Values estimated by a neural network for real and hypothetical materials (not first-principles results).

ML-r2SCAN with HSE06's shift predicts that amorphous strontium lanthanum oxide (La/(Sr+La) = 0.32) (remark: a learned potential made the glass; this method failed a lab check) has an estimated optical band gap (Tauc) of 4.1 eV.
ML-r2SCAN with HSE06's shift gives amorphous Ga18Ti25S28Se29 (remark: a learned potential made the glass; this method failed a lab check) an estimated optical band gap (Tauc) of 1.8 eV.
ML-r2SCAN with HSE06's shift gives amorphous phosphorus boron oxide (P0.86B0.14O2.36) (remark: a learned potential made the glass; this method failed a lab check) an estimated optical band gap (Tauc) of 7.4 eV.
ML-r2SCAN with HSE06's shift gives amorphous Se-As-In (32 at.% As and 10 at.% In, balance Se) (remark: a learned potential made the glass; this method failed a lab check) an estimated optical band gap (Tauc) of 1.5 eV.
ML-r2SCAN with HSE06's shift gives amorphous hafnium titanium bismuth oxide (Ti/(Hf+Ti+Bi) = 0.2, Bi/(Hf+Ti+Bi) = 0.12) (remark: a learned potential made the glass; this method failed a lab check) an estimated optical band gap (Tauc) of 4.1 eV.
ML-r2SCAN with HSE06's shift predicts that amorphous Hf22Si11Se56S11 (remark: a learned potential made the glass; this method failed a lab check) has an estimated optical band gap (Tauc) of 2.2 eV.
ML-r2SCAN with HSE06's shift predicts that amorphous lanthanum lead niobium oxide (La0.84Pb0.1Nb0.06O1.51) (remark: a learned potential made the glass; this method failed a lab check) has an estimated optical band gap (Tauc) of 3.7 eV.
ML-r2SCAN with HSE06's shift gives amorphous Ta60Te33Mg7 oxide (remark: a learned potential made the glass; this method failed a lab check) an estimated optical band gap (Tauc) of 4.2 eV.
ML-r2SCAN with HSE06's shift gives amorphous Mg-Se-Te (34 at.% Se and 32 at.% Te, balance Mg) (remark: a learned potential made the glass; this method failed a lab check) an estimated optical band gap (Tauc) of 1.6 eV.
ML-r2SCAN with HSE06's shift gives amorphous lanthanum niobium oxide (Nb/(La+Nb) = 0.44) (remark: a learned potential made the glass; this method failed a lab check) an estimated optical band gap (Tauc) of 4.7 eV.
ML-r2SCAN with HSE06's shift gives amorphous Co46In40Ta14 oxide (remark: a learned potential made the glass; this method failed a lab check) an estimated optical band gap (Tauc) of 3.5 eV.
ML-r2SCAN with HSE06's shift predicts that amorphous Sn10Ge6Se84 (remark: a learned potential made the glass; this method failed a lab check) has an estimated optical band gap (Tauc) of 1.4 eV.
ML-r2SCAN with HSE06's shift predicts that amorphous Se-Te-Ge (18 at.% Te and 10 at.% Ge, balance Se) (remark: a learned potential made the glass; this method failed a lab check) has an estimated optical band gap (Tauc) of 1.2 eV.
ML-r2SCAN with HSE06's shift predicts that amorphous SiLaON (33.3 at.% Si, 2.9 at.% La, 49.8 at.% O and 14 at.% N) (remark: a learned potential made the glass; this method failed a lab check) has an estimated optical band gap (Tauc) of 5.5 eV.
ML-r2SCAN with HSE06's shift predicts that amorphous Sb-Se-Ge (41 at.% Se and 12 at.% Ge, balance Sb) (remark: a learned potential made the glass; this method failed a lab check) has an estimated optical band gap (Tauc) of 0.6 eV.
ML-r2SCAN with HSE06's shift predicts that amorphous Se-Ge-As (39 at.% Ge and 20 at.% As, balance Se) (remark: a learned potential made the glass; this method failed a lab check) has an estimated optical band gap (Tauc) of 0.9 eV.
ML-r2SCAN with HSE06's shift gives amorphous Ge3Se61Te36 (remark: a learned potential made the glass; this method failed a lab check) an estimated optical band gap (Tauc) of 0.9 eV.
ML-r2SCAN with HSE06's shift gives amorphous SiAlON (31.3 at.% Si, 8.8 at.% Al, 27.5 at.% O and 32.3 at.% N) (remark: a learned potential made the glass; this method failed a lab check) an estimated optical band gap (Tauc) of 5.1 eV.
ML-r2SCAN with HSE06's shift gives amorphous ZrLaZnON (22.8 at.% Zr, 10.6 at.% La, 7.3 at.% Zn, 40.3 at.% O and 19 at.% N) (remark: a learned potential made the glass; this method failed a lab check) an estimated optical band gap (Tauc) of 3.3 eV.
ML-r2SCAN with HSE06's shift gives amorphous Al85La15 oxynitride with 28% N (remark: a learned potential made the glass; this method failed a lab check) an estimated optical band gap (Tauc) of 4.8 eV.
ML-r2SCAN with HSE06's shift gives amorphous tellurium hafnium tungsten oxide (Hf/(Te+Hf+W) = 0.36, W/(Te+Hf+W) = 0.27) (remark: a learned potential made the glass; this method failed a lab check) an estimated optical band gap (Tauc) of 3.9 eV.
ML-r2SCAN with HSE06's shift gives amorphous As-Ga-S (36 at.% Ga and 23 at.% S, balance As) (remark: a learned potential made the glass; this method failed a lab check) an estimated optical band gap (Tauc) of 1.3 eV.
ML-r2SCAN with HSE06's shift predicts that amorphous As29La17Se30Ta24 (remark: a learned potential made the glass; this method failed a lab check) has an estimated optical band gap (Tauc) of 2.1 eV.
ML-r2SCAN with HSE06's shift gives amorphous tellurium yttrium aluminum oxide (Y/(Te+Y+Al) = 0.33, Al/(Te+Y+Al) = 0.23) (remark: a learned potential made the glass; this method failed a lab check) an estimated optical band gap (Tauc) of 4.0 eV.
ML-r2SCAN with HSE06's shift gives amorphous SiYAlBON (17.8 at.% Si, 10.8 at.% Y, 10 at.% Al, 2.9 at.% B, 33.4 at.% O and 25.2 at.% N) (remark: a learned potential made the glass; this method failed a lab check) an estimated optical band gap (Tauc) of 4.6 eV.
ML-r2SCAN with HSE06's shift predicts that amorphous Si-Te (41 at.% Te, balance Si) (remark: a learned potential made the glass; this method failed a lab check) has an estimated optical band gap (Tauc) of 1.1 eV.
ML-r2SCAN with HSE06's shift predicts that amorphous phosphorus silicon oxide (P0.91Si0.09O2.455) (remark: a learned potential made the glass; this method failed a lab check) has an estimated optical band gap (Tauc) of 7.3 eV.
ML-r2SCAN with HSE06's shift gives amorphous BTiON (25 at.% B, 18.1 at.% Ti, 23.3 at.% O and 33.6 at.% N) (remark: a learned potential made the glass; this method failed a lab check) an estimated optical band gap (Tauc) of 3.1 eV.
ML-r2SCAN with HSE06's shift predicts that amorphous Ta59W41 oxide (remark: a learned potential made the glass; this method failed a lab check) has an estimated optical band gap (Tauc) of 4.1 eV.
ML-r2SCAN with HSE06's shift predicts that amorphous silicon magnesium phosphorus oxide (Si0.79Mg0.16P0.05O1.865) (remark: a learned potential made the glass; this method failed a lab check) has an estimated optical band gap (Tauc) of 6.9 eV.
ML-r2SCAN with HSE06's shift predicts that amorphous SiZrON (32.5 at.% Si, 2.8 at.% Zr, 53.1 at.% O and 11.7 at.% N) (remark: a learned potential made the glass; this method failed a lab check) has an estimated optical band gap (Tauc) of 4.8 eV.
ML-r2SCAN with HSE06's shift gives amorphous tantalum barium hafnium oxide (Ta0.79Ba0.13Hf0.08O2.265) (remark: a learned potential made the glass; this method failed a lab check) an estimated optical band gap (Tauc) of 4.7 eV.